- orthorhombic BaGeO$_3$, Te on the O site (Te$_\text{O}$): ML-r2SCAN with HSE06 band edges (remark: further charges may be stable) ε(0/-) − E$_v$ 4.78 eV
- silver bismuth niobium oxide (AgBi$_5$Nb$_4$O$_{18}$) (space group Cmc2$_1$), Ag vacancy (V$_\text{Ag}$): ML-r2SCAN with HSE06 band edges (remark: further charges may be stable) ε(0/-) − E$_v$ 0.71 eV